Machine-learning estimates, not calculations

[ML-estimated r²SCAN+rVV10] I4/mcm Mo5Ge3(110) on Fm-3m LaTe(100): work of separation (WoS) = 1.7 J m⁻²
[ML-estimated r²SCAN+rVV10] tetragonal Ta2B(001)/orthorhombic NiB(010) junction: work of separation (WoS) = 4.9 J m⁻²
[ML-estimated r²SCAN+rVV10] cubic ScAl3(110)/rhombohedral NaN3(11-20) junction (remark: this method failed a lab check: work of separation): work of separation (WoS) = 0.8 J m⁻²
[ML-estimated r²SCAN+rVV10] K(110)/YTaO4(−111) interface (remark: this method failed a lab check: a work of adhesion's change between two substrates): interfacial cleavage energy = 0.6 J m⁻²
[ML-estimated r²SCAN+rVV10] cubic FeCo(110)/orthorhombic BiTaO4(010) junction (remark: this method failed a lab check: work of separation): work of separation (WoS) = 0.6 J m⁻²
[ML-estimated r²SCAN+rVV10] orthorhombic CuTe(001)/monoclinic GdNbO4(110) junction (remark: this method failed a lab check: work of separation): work of separation (WoS) = 0.3 J m⁻²
[ML-estimated r²SCAN+rVV10] hexagonal Ti2AlN(10-10)/orthorhombic YSi(111) junction: work of separation (WoS) = 1.5 J m⁻²
[ML-estimated r²SCAN+rVV10] Fm-3m Ir(100) on P-4m2 AlGaAs2(112) [zincblende (110)] (remark: this method failed a lab check: work of separation): work of separation (WoS) = 3.8 J m⁻²
[ML-estimated r²SCAN+rVV10] Y(0001)/PtSi(210) interface (remark: this method has passed no lab check, and failed one on pairs that react): interfacial cleavage energy = 3.4 J m⁻²
[ML-estimated r²SCAN+rVV10] Pm-3m Sc3InN(100) on P63/mmc La(0001): work of separation (WoS) = 2 J m⁻²
[ML-estimated r²SCAN+rVV10] Al3Sc(111)/MgB2(10−11) interface (remark: this method has passed no lab check, and failed one on pairs that react): interfacial cleavage energy = 2.5 J m⁻²
[ML-estimated r²SCAN+rVV10] Ir(001)/GaPO4(01−12) interface (remark: this method failed a lab check: a work of adhesion's change between two substrates): interfacial cleavage energy = 1.1 J m⁻²
[ML-estimated r²SCAN+rVV10] Fm-3m LaTe(100) on Fd-3m YIr2(111): work of separation (WoS) = 2.4 J m⁻²
[ML-estimated r²SCAN+rVV10] hexagonal Dy(10-10)/cubic NiAl(110) junction: work of separation (WoS) = 2.6 J m⁻²
[ML-estimated r²SCAN+rVV10] orthorhombic Rb2PtS2(011)/rhombohedral RbIO3(11-20) junction: work of separation (WoS) = 0.5 J m⁻²
[ML-estimated r²SCAN+rVV10] tetragonal Mo2N(100)/cubic LaZn(110) junction: work of separation (WoS) = 2.6 J m⁻²
[ML-estimated r²SCAN+rVV10] Pnma Ni2Si(001) on Cmcm HfGe2(021): work of separation (WoS) = 2.7 J m⁻²
[ML-estimated r²SCAN+rVV10] cubic ScAl3(111)/cubic TmIn3(111) junction: work of separation (WoS) = 1.9 J m⁻²
[ML-estimated r²SCAN+rVV10] hexagonal TaS2(0001)/tetragonal Nb3Si2(110) junction: work of separation (WoS) = 2 J m⁻²
[ML-estimated r²SCAN+rVV10] P-3m1 PtS2(0001) on C2/c ZnSiO3(110): work of separation (WoS) = 0.4 J m⁻²
[ML-estimated r²SCAN+rVV10] tetragonal Nb3Si2(100)/cubic Tl2PtCl6(100) junction (remark: this method failed a lab check: work of separation): work of separation (WoS) = 2.3 J m⁻²
[ML-estimated r²SCAN+rVV10] cubic ZrIr3(100)/orthorhombic InGaN2(110) [wurtzite (10-10)] junction (remark: this method failed a lab check: work of separation): work of separation (WoS) = 3 J m⁻²
[ML-estimated r²SCAN+rVV10] Pt(111)/NaCl(001) interface (remark: this method failed a lab check: a work of adhesion's change between two substrates): interfacial cleavage energy = 0.5 J m⁻²
[ML-estimated r²SCAN+rVV10] Pm-3m PrCd(100) on Cmcm VB(111): work of separation (WoS) = 2.9 J m⁻²
[ML-estimated r²SCAN+rVV10] Pb(111)/SnO2-terminated BaSnO3(001) interface (remark: this method failed a lab check: a work of adhesion's change between two substrates): interfacial cleavage energy = 1 J m⁻²
[ML-estimated r²SCAN+rVV10] F-43m ScPdSb(110) on F-43m CdTe(110): work of separation (WoS) = 1.5 J m⁻²
[ML-estimated r²SCAN+rVV10] cubic Mo(100)/cubic MnS(100) junction (remark: this method failed a lab check: work of separation): work of separation (WoS) = 2.3 J m⁻²
[ML-estimated r²SCAN+rVV10] cubic ZnS(100)/tetragonal Ga2AsP(001) [zincblende (100)] junction: work of separation (WoS) = 1.2 J m⁻²
[ML-estimated r²SCAN+rVV10] cubic ScAs(100)/cubic BaSnO3(100) junction (remark: this method failed a lab check: work of separation): work of separation (WoS) = 1.5 J m⁻²
[ML-estimated r²SCAN+rVV10] P63/mmc Mg(0001) on I4/mmm Pt2Si(112): work of separation (WoS) = 2.8 J m⁻²
[ML-estimated r²SCAN+rVV10] I4/m Zr5Te4(100) on C2/m Zn2V2O7(021) (remark: this method failed a lab check: work of separation): work of separation (WoS) = 1.3 J m⁻²
[ML-estimated r²SCAN+rVV10] hexagonal MoC(11-20)/orthorhombic AlInN2(010) [wurtzite (10-10)] junction (remark: this method failed a lab check: work of separation): work of separation (WoS) = 2.2 J m⁻²